Rough figures, taken from calculations and perturbed at random

approximate HSE06 run on wurtzite AlN in P63mc, substitutional boron on the aluminum sublattice paired with lithium in place of one aluminum atom (remark: the host may rearrange around B_Al–Li_Al(+1)) finished: binding energy (positive if they attract) (B_Al(+1) + Li_Al(0) → B_Al–Li_Al(+1)) = 0.71 eV
approximate HSE06 run on bixbyite Y2O3, Ca on Y's site next to Ge on Y's site (remark: the host may rearrange around Ca_Y(+1)) finished: energy released by the reaction Ca_Y(+1) + Ge_Y(+1) → Ca_Y–Ge_Y(+2) = 0.76 eV
approximate HSE06 run on monoclinic HfO2, nearest-neighbor pair of a V_O vacancy and a niobium atom occupying a hafnium site finished: complex binding energy, Nb_Hf(0) + v_O(+1) → Nb_Hf–v_O(+1) = 0.33 eV
approximate HSE06 run on zinc-blende SiGe, C on Si's site next to Sb on Si's site, an ordered alloy (remark: C_Si–Sb_Si(+1) can rearrange into a lower defect; C_Si(0) can rearrange into a lower defect) finished: binding energy of the neutral pair = 0.27 eV
approximate HSE06 run on monoclinic ZrO2 in P21/c, Ga on Zr's site next to Ta on Zr's site finished: binding energy when E_F lies at mid-gap = 0.19 eV
approximate HSE06 run on wurtzite GaN, Fe in place of one Ga atom beside an Al atom occupying a Ga site finished: energy gain upon Al_Ga(0) + Fe_Ga(-1) → Al_Ga–Fe_Ga(-1) = -0.24 eV
approximate HSE06 run on zinc-blende GaP, O_P-Te_P complex (remark: the host may rearrange around O_P–Te_P(0)) finished: binding energy (positive if they attract) (Fermi level at the conduction band's bottom) = 0.97 eV
approximate HSE06 run on α-Al2O3 in R-3c, Ga_Al-La_Al pair finished: binding energy at E_F = mid-gap = 0.07 eV
approximate HSE06 run on C in Fd-3m, Ge on C's site next to N on C's site finished: binding energy associated with Ge_C(0) + N_C(-1) → Ge_C–N_C(-1) = 1.08 eV
approximate HSE06 run on hafnon, HfSiO4, nearest-neighbour configuration of F occupying one O site and the P_Si substitutional defect (remark: some electrons of F_O–P_Si(-6) may be the host's own; F_O–P_Si(-6) may not be converged; the host may rearrange around F_O–P_Si(-6); the host may rearrange around F_O(-1); some electrons of P_Si(-5) may be the host's own; P_Si(-5) may not be converged) finished: binding energy with the Fermi level at the conduction band's bottom = 1.55 eV
approximate HSE06 run on α-quartz GeO2 in P3121, substitutional Al on the Ge site as a nearest neighbour of substitutional Si on the Ge site finished: binding energy of the +1 complex = -0.17 eV
approximate HSE06 run on 4H-SiC, complex of As at a Si site and substitutional Ti on the Si sublattice finished: complex binding energy with E_F at the valence band's top = 0.08 eV
approximate HSE06 run on rutile SnO2 in P42/mnm, nearest-neighbor pair of a hydrogen atom at an interstitial site and tantalum in place of one tin atom finished: fixed-charge binding energy (q = +2) = -0.42 eV
approximate HSE06 run on cubic Sc2O3 in Ia-3, interstitial H beside N substituting for O finished: pair binding energy (N_O(-1) + H_i(+1) → N_O–H_i(0)) = 1.83 eV
approximate HSE06 run on α-quartz SiO2, Zr_Si-O_i complex finished: binding energy (positive if they attract) (between neutral defects) = 0.49 eV
approximate HSE06 run on silicon, single H interstitial with a single F interstitial as its nearest neighbour finished: binding energy (positive if they attract) (Fermi level at the valence band's top) = 0.2 eV
approximate HSE06 run on β-Si3N4, B_Si-O_i pair (remark: B_Si–O_i can rearrange into a lower defect) finished: binding energy (attraction positive) for B_Si(-1) + O_i(0) → B_Si–O_i(-1) = 0.96 eV
approximate HSE06 run on ZrSiO4 in I41/amd, one H atom in an interstitial position immediately neighbouring interstitial H finished: energy released by the reaction H_i(-1) + H_i(+1) → H_i–H_i(0) = 1.49 eV
approximate HSE06 run on InGaZnO4 in P2/m, Al_Ga-V_In complex, an ordered alloy (remark: the host may rearrange around Al_Ga–v_In(0); Al_Ga–v_In can rearrange into a lower defect; the host may rearrange around v_In(0)) finished: stabilization energy of the pair in Al_Ga(0) + v_In(0) → Al_Ga–v_In(0) = -0.17 eV
approximate HSE06 run on HfZrO4 in Pc, Sc on Hf's site next to interstitial H, an ordered alloy finished: association energy for Sc_Hf(-1) + H_i(+1) → Sc_Hf–H_i(0) = 0.49 eV
approximate HSE06 run on β-Ga2O3 in C2/m, C in place of one O atom next to F replacing an O atom finished: binding energy (positive if they attract) (Fermi level at mid-gap) = -0.8 eV
approximate HSE06 run on hexagonal La2O3, V_La-V_O complex finished: binding energy (attraction positive) for v_La(-3) + v_O(0) → v_La–v_O(-3) = 0.28 eV
approximate HSE06 run on cubic In2O3, W_In-O_i complex finished: binding energy (positive if they attract) (Fermi level at the conduction band's bottom) = 2.69 eV
approximate HSE06 run on Si2N2O in Cmc21, O vacancy next to a missing Si atom (remark: v_Si can rearrange into a lower defect) finished: binding energy associated with v_O(0) + v_Si(-1) → v_O–v_Si(-1) = 3.74 eV
approximate HSE06 run on diamond-cubic Ge in Fd-3m, C on Ge's site next to interstitial H finished: binding energy (Fermi level at the conduction band's bottom) = 0.93 eV
approximate HSE06 run on zincite (ZnO), Mg on Zn's site next to Sn on Zn's site finished: fixed-charge binding energy (q = +2) = -0.08 eV
approximate HSE06 run on anatase TiO2 in I41/amd, F on O's site next to a vacancy of Ti (remark: the host may rearrange around F_O–v_Ti(0); the host may rearrange around v_Ti(0)) finished: binding energy for all-neutral constituents = 2.32 eV
approximate HSE06 run on zinc-blende ZnS in F-43m, nearest-neighbor pair of a vacancy on the S site and substitutional Na on the Zn sublattice finished: association energy for Na_Zn(-1) + v_S(+2) → Na_Zn–v_S(+1) = 1.4 eV
approximate HSE06 run on bulk hexagonal BN, V_B defect paired with one C atom in place of a host N atom at nearest-neighbour distance (remark: C_N–v_B can rearrange into a lower defect; v_B can rearrange into a lower defect) finished: association energy for C_N(-1) + v_B(-1) → C_N–v_B(-2) = 0.6 eV
approximate HSE06 run on zinc-blende CdTe in F-43m, complex of In substituting for Cd and Ag occupying one Cd site at nearest-neighbour separation finished: pair binding energy (Ag_Cd(-1) + In_Cd(+1) → Ag_Cd–In_Cd(0)) = 0.64 eV
approximate HSE06 run on zinc-blende GaAs, gallium vacancy beside tin on the gallium site (remark: Sn_Ga–v_Ga can rearrange into a lower defect; v_Ga can rearrange into a lower defect) finished: fixed-charge binding energy (q = 0) = 0.75 eV
approximate HSE06 run on rock-salt MgO, complex of B in place of one Mg atom and Ti on the Mg site (remark: B_Mg–Ti_Mg can rearrange into a lower defect) finished: binding energy (positive if they attract) (between neutral defects) = 0.29 eV